Machine-learning estimates, not calculations

crystal  theory  remark  W_sep [J/m²]
Pnma Ru2Si(100) deposited on Fd-3m MgIn2S4(100)  ML-predicted r2SCAN+rVV10  this method failed a lab check: work of separation  2.2
P42/mnm Ti2N(111) on Pm-3m TiIr3(110)  ML-predicted r2SCAN+rVV10  -  5.74
Bi(0001)/Y2SiO5(001) stack  ML-predicted r2SCAN+rVV10  this method failed a lab check: a work of adhesion's change between two substrates  0.43
P6/mmm LaCu2(10-11) on I4/mmm Sr3Ti2O7(001)  ML-predicted r2SCAN+rVV10  this method failed a lab check: work of separation  1.23
R3m MoS2(0001) deposited on P42/mnm GeO2(110)  ML-predicted r2SCAN+rVV10  -  0.36
Pnma PtSi(101) deposited on R-3m NaYS2(0001)  ML-predicted r2SCAN+rVV10  this method failed a lab check: work of separation  0.68
Pnma K2SO4(100) deposited on Pnma Sr2Ge(010)  ML-predicted r2SCAN+rVV10  -  0.66
Pm-3m ZrIr3(100) deposited on P4/mmm MnIr(101)  ML-predicted r2SCAN+rVV10  -  5.22
P-3m1 SiTe2(10-10) deposited on Fm-3m Cs2TeCl6(110)  ML-predicted r2SCAN+rVV10  this method failed a lab check: work of separation  0.15
R-3m RbHoSe2(10-14) deposited on P-3m1 BaMg2As2(10-11)  ML-predicted r2SCAN+rVV10  -  0.66
Pm-3m YAg(110) on C2/m Ga4GeO8(20-1)  ML-predicted r2SCAN+rVV10  this method failed a lab check: work of separation  1.33
P63/mmc Ho(0001) deposited on Fm-3m Ir(100)  ML-predicted r2SCAN+rVV10  -  5.37
P212121 BeO2H2(001) on R-3m YOF(0001)  ML-predicted r2SCAN+rVV10  -  0.64
Pmn21 Ag3PS4(010) deposited on R-3m RbNdSe2(0001)  ML-predicted r2SCAN+rVV10  -  0.35
Cmcm LaRh(001) deposited on P63/mmc V2AlC(0001)  ML-predicted r2SCAN+rVV10  -  3.05
Cmcm Hf3AlN(010) on C2/m Sc2Si2O7(010)  ML-predicted r2SCAN+rVV10  this method failed a lab check: work of separation  2.06
P21/m ZrTe3(001) deposited on P63/mcm Sc5Si3(10-10)  ML-predicted r2SCAN+rVV10  -  1.98
P6/mmm LaZn5(11-21) deposited on Cmcm CaTi2O4(001)  ML-predicted r2SCAN+rVV10  -  1.6
Cmcm SrSn(111) on Fm-3m Mg2Si(110)  ML-predicted r2SCAN+rVV10  this method failed a lab check: work of separation  1.04
P-3m1 Ag2F(10-10) on P42/mnm MoO2(101)  ML-predicted r2SCAN+rVV10  -  1.73
P-3m1 Pr2O2S(0001) deposited on Pnma ScAlO3(001)  ML-predicted r2SCAN+rVV10  -  1.38
P-43m Cu3NbSe4(100) on I4/mmm Sr3Ti2O7(001)  ML-predicted r2SCAN+rVV10  -  0.94
Pm-3m ScAl3(100) on Cmcm ZrSi2(010)  ML-predicted r2SCAN+rVV10  -  2.92
Fm-3m Pb(111) on Pnma LaYO3(001)  ML-predicted r2SCAN+rVV10  this method failed a lab check: work of separation  0.75